Learned estimates of DFT results (not simulated directly)

When Ge₀.₈₇₅Sn₀.₁₂₅/Si₀.₇₁₈₇₅Ge₀.₁₈₇₅Sn₀.₀₉₃₇₅ on a (110) Ge substrate is calculated with ML-HSE06 + spin-orbit coupling (remark: this method failed a lab check), the electron barrier from the first layer into the second is -0.05 eV.

When NiP4O8 [Cm] is calculated with ML-DFT-HSE06, the mean electron effective mass is 5.4 m_e.

When a substitutional K impurity at the Ba site in Ba₄Sn₃O₁₀ [No. 139] is calculated with ML-DD-RSH-CAM (remark: further charges may be stable), the transition level above valence band (0/-1) is 1.59 eV.

When the (105) face of Zr₅AlMg₂ [No. 140] is calculated with ML-DFT-r2SCAN, the work function is 3.75 eV.